Estimated by a model fitted to DFT

P4/mbm Ta3B2(100) on Fd-3m Ge(100) by surrogate r²SCAN+rVV10 (remark: this method failed a lab check: work of separation) → interface separation energy 2.97 J/m2
Co2MnSi (111)/BaF2 (110) interface by surrogate r²SCAN+rVV10 (remark: this method failed a lab check: work of separation) → interface separation energy 0.71 J/m2
ThRh3 (100)/Cu2S (101) interface by surrogate r²SCAN+rVV10 (remark: this method failed a lab check: work of separation) → interface separation energy 3.12 J/m2
Pb (111) on a Si-terminated Mo5Si3 (110) (W5Si3 type) substrate by surrogate r²SCAN+rVV10 (remark: this method has passed no lab check, and failed one on pairs that react) → work of interfacial separation per unit area 1.18 J/m2
Si (110)/GdGaO3 (100) interface by surrogate r²SCAN+rVV10 → interface separation energy 1.99 J/m2
Lu (0001)/Ho (10-11) interface by surrogate r²SCAN+rVV10 → interface separation energy 2.42 J/m2
NdGa2 (10-11)/Mg2NF (101) interface by surrogate r²SCAN+rVV10 (remark: this method failed a lab check: work of separation) → interface separation energy 1.63 J/m2
P-62m TaN(11-20) on Fm-3m MgSe(100) by surrogate r²SCAN+rVV10 (remark: this method failed a lab check: work of separation) → interface separation energy 0.47 J/m2
NiSb (0001)/TaIr3 (100) interface by surrogate r²SCAN+rVV10 → interface separation energy 4.46 J/m2
V (110)/SrHCl (001) interface by surrogate r²SCAN+rVV10 (remark: this method failed a lab check: work of separation) → interface separation energy 0.69 J/m2
CuBr (110)/CdGeAs2 (100) interface by surrogate r²SCAN+rVV10 → interface separation energy 0.34 J/m2
Tl2PtCl6 (110)/NaH (100) interface by surrogate r²SCAN+rVV10 → interface separation energy 0.29 J/m2
PaAs (100)/TiSe2 (0001) interface by surrogate r²SCAN+rVV10 → interface separation energy 1.18 J/m2
I4/mmm WSi2(001) on C2/m In2Ge2O7(010) by surrogate r²SCAN+rVV10 (remark: this method failed a lab check: work of separation) → interface separation energy 2.56 J/m2
V3Sn (100)/ZrRu (100) interface by surrogate r²SCAN+rVV10 → interface separation energy 4.59 J/m2
CaTi2O4 (001)/Cu (110) interface by surrogate r²SCAN+rVV10 → interface separation energy 1.64 J/m2
Zn (0001)/Pt (111) interface by surrogate r²SCAN+rVV10 → interface separation energy 3.41 J/m2
WC (10-10)/TbMg (110) interface by surrogate r²SCAN+rVV10 → interface separation energy 3.46 J/m2
HfH2 (101)/WSe2 (0001) interface by surrogate r²SCAN+rVV10 (remark: this method failed a lab check: work of separation) → interface separation energy 1.14 J/m2
hexagonal NbN (10-11)/β-Co (110) interface by surrogate r²SCAN+rVV10 → interface separation energy 3.76 J/m2
Fm-3m CaS(100) on P-62m SrP(10-10) by surrogate r²SCAN+rVV10 → interface separation energy 0.81 J/m2
Pt (100)/RbLaO2 (10-14) interface by surrogate r²SCAN+rVV10 (remark: this method failed a lab check: work of separation) → interface separation energy 1.17 J/m2
MgAu (110)/hexagonal CdSe (10-10) interface by surrogate r²SCAN+rVV10 (remark: this method failed a lab check: work of separation) → interface separation energy 0.86 J/m2
YH2 (111)/ThGe (100) interface by surrogate r²SCAN+rVV10 → interface separation energy 1.55 J/m2
P-4m2 HgCdTe2(112) [zincblende (110)] on Fm-3m MgS(100) by surrogate r²SCAN+rVV10 → interface separation energy 0.24 J/m2
Hf (0001) on a Li-terminated LiAlO2 (101) (γ-LiAlO2 type) substrate by surrogate r²SCAN+rVV10 (remark: this method failed a lab check: a work of adhesion's change between two substrates) → work of interfacial separation per unit area 1.46 J/m2
Fm-3m Ir(100) on Fm-3m CaO(100) by surrogate r²SCAN+rVV10 (remark: this method failed a lab check: work of separation) → interface separation energy 1.19 J/m2
YF3 (101)/RbLuO2 (10-14) interface by surrogate r²SCAN+rVV10 → interface separation energy 0.81 J/m2
NbRh3 (100)/Ba2Nb5O9 (001) interface by surrogate r²SCAN+rVV10 → interface separation energy 2 J/m2
Zr5Si3 (10-10)/RbHoO2 (10-11) interface by surrogate r²SCAN+rVV10 (remark: this method failed a lab check: work of separation) → interface separation energy 1.49 J/m2
Ta3N5 (001)/ScNiBi (110) interface by surrogate r²SCAN+rVV10 → interface separation energy 1.85 J/m2
Co2Si (100)/RuIn3 (001) interface by surrogate r²SCAN+rVV10 (remark: this method failed a lab check: work of separation) → interface separation energy 2.95 J/m2